Co2Al in P42/mnm, neutral Al vacancy, Al-rich by ML-DFT (r2SCAN) -> energy of formation 2.63 eV
NbHf7KC2N8 in #6, v(N)⁰ defect, N-rich by ML-DFT (r2SCAN) -> energy of formation 3.65 eV
InAg2BS4 in #82, v(B)⁰ defect, B-rich by ML-DFT (r2SCAN) -> energy of formation 3.47 eV
ordered K2.5Na2.5ZnAgBi in #2, v(Bi)⁰ defect, Bi-rich by ML-DFT (r2SCAN) -> energy of formation 2.39 eV
PtMo3Hf2N5 in #111, v(N)⁰ defect, N-rich by ML-DFT (r2SCAN) -> energy of formation 1.15 eV
SrCuO2 in Cmcm, neutral Cu vacancy, Cu-rich by ML-DFT (r2SCAN) -> energy of formation 1.80 eV
Hf2Ti3N4 in C2/m, neutral N vacancy, N-rich by ML-DFT (r2SCAN) -> energy of formation 3.58 eV
CsInC2O6 in #148, v(O)⁰ defect, O-rich by ML-DFT (r2SCAN) -> energy of formation 4.30 eV
MnGe2Se4 in P21/m, neutral Se vacancy, Se-rich by ML-hybrid DFT (HSE06) -> energy of formation 1.76 eV
BaMnSe2 in #166, v(Se)⁰ defect, Se-rich by ML-DFT (r2SCAN) -> energy of formation 4.08 eV
Ni6Ir2Ag in Immm, neutral Ni vacancy, Ni-rich by ML-DFT (r2SCAN) -> energy of formation 1.11 eV
Nb4N5 in #87, v(N)⁰ defect, N-rich by ML-DFT (r2SCAN) -> energy of formation 2.33 eV